Estimates from a network trained on simulations (not calculations):

La2AuS4 (P2_1/c) by ML-r²SCAN+rVV10 -> hole mass 1.72 m_e
single-layer HfS2 on a Ru (10-11) electrode by ML-r²SCAN+rVV10 with HSE06 band edges (remark: this method failed a lab check) -> electron barrier 0.49 eV
HgZnS2 (P-4m2), Hg–Zn antisite pair, charge: 0 by ML-r²SCAN+rVV10 -> energy to exchange two nearby atoms -0.01 eV
AuH (Fm-3m) by ML-DFT-r2SCAN -> shear modulus 15.0 GPa
TiN (100) deposited on Ag2SO4 (111), lattice match 2 by ML-r²SCAN+rVV10 with HSE06 band edges (remark: this method failed a lab check) -> electron barrier 0.39 eV
Y8CoRhNi6Sb8(210) surface (F-43m) by ML-r²SCAN+rVV10 -> surface energy 1.56 J/m²
In0.5Ga0.5As/Al0.5625Ga0.4375As0.6875P0.3125 heterostructure on a (110) GaAs substrate by ML-HSE06 + spin-orbit coupling (remark: this method failed a lab check) -> hole barrier from the first layer into the second 0.65 eV
LiTlCl2 (Cmcm) by ML-r²SCAN and r²SCAN+rVV10 -> static dielectric constant 16.5
K3Al8Sn4Os2Au3 (P4_2/nnm), neutral vacancy on the Au sublattice, gold chemical potential at its upper limit by ML-DFT-r2SCAN -> formation energy 1.86 eV
CaPtF6 (P-31c) by ML-DFT-r2SCAN -> electronic permittivity 2.41
Zn9Cd3H10(013) surface (Immm) by ML-DFT-r2SCAN -> work function 4.08 eV
AgNO3 (R-3c) by ML-DFT-r2SCAN (remark: without LO-TO splitting) -> highest zone-center phonon frequency 1366 cm⁻¹
Li4CoH5 (I4/m) by ML-DFT-r2SCAN -> mean electron effective mass 0.59 electron masses
Cs2Te3 (Cmc2_1), H interstitial by ML-DFT-HSE06 (remark: further charges may be stable) -> transition level above valence band (0/-1) 1.00 eV
Fm-3m SrF2(110) on P42/nmc HfO2(101) by ML-r²SCAN+rVV10 (remark: this method failed a lab check) -> work of separation 0.92 J/m²
Fe69Zr12B19 amorphous alloy (at.%) by ML-DFT-r2SCAN (remark: a learned potential made the glass) -> density 7.22 g/cm³